Estimated by a model fitted to DFT

| formula | symmetry | case | method | long-range migration barrier [eV] |
|---|---|---|---|---|
| MgO | Fm-3m | Ag migration by the interstitial mechanism, rock-salt, charge +2 | estimated r2SCAN | 0.87 |
| ZnSe | F-43m | Al in interstitial configuration [0], zinc-blende | ML-estimated r2SCAN | 1.03 |